Surrogate-model predictions for materials that may not exist

When vacancy-mediated Lu self-diffusion in rhombohedral LuNb$_{3}$O$_{6}$ in #148 (ion charge: 2, path: the easiest) is calculated with ML-HSE06 on a learned potential's paths, the migration energy barrier is 1.93 eV.
We ran ML-HSE06 on N on O's site in LaOF in R-3m (remark: further charges may be stable) and found that its (0/-) thermodynamic transition level above the valence band edge is 2.22 eV.
We ran ML-r2SCAN+rVV10 on amorphous Ge$_{0.39}$In$_{0.38}$Si$_{0.23}$O$_{1.81}$ (remark: a learned potential made the glass) and found that its E$_{form}$ is -2.03 eV atom⁻¹.
When triclinic NaLiCdO$_{2}$ in #2 is calculated with ML-r2SCAN, the m$_{h}$ is 3.05 mₑ.
When a N vacancy in tetragonal BaBe$_{2}$N$_{2}$ in #140 is calculated with ML-DD-RSH-CAM (remark: further charges may be stable), the (+/0) thermodynamic transition level above the valence band edge is 3.11 eV.
We ran ML-r2SCAN+rVV10 with HSE06 band edges on Mo$_{2}$GaC(0001) on a MgMoN$_{2}$(10$\bar{1}$0) substrate (remark: this method failed a lab check) and found that its E$_{c}$ − E$_{F}$ at the interface is 1.45 eV.
We ran ML-r2SCAN on amorphous tantalum silicon aluminum oxynitride (Ta$_{0.42}$Si$_{0.38}$Al$_{0.2}$O$_{1.308}$N$_{0.534}$) (remark: a learned potential made the glass) and found that its estimated band gap including tail states is 2.59 eV.
We ran ML-DD-RSH-CAM on Te on the Br site in orthorhombic Cu$_{3}$P$_{4}$S$_{3}$Br$_{3}$ in #62 (remark: further charges may be stable) and found that its (0/-) thermodynamic transition level above the valence band edge is 2.01 eV.
We ran ML-r2SCAN+U+rVV10 on Mn5NiAgCl14 in P21/m and found that its electron effective mass m* is 9.1 mₑ.
When the (021) surface of Hf2CuGa in Amm2 is calculated with ML-r2SCAN, the electron work function is 4.10 eV.
When Sn solute in Au at 600 K is calculated with ML-r2SCAN, the GB segregation free energy is -0.33 eV.
We ran ML-HSE06 on triclinic C$_{14}$H$_{12}$Br$_{2}$N$_{8}$O$_{4}$Pd in #2 and found that its ε$_{∞}$ is 3.14.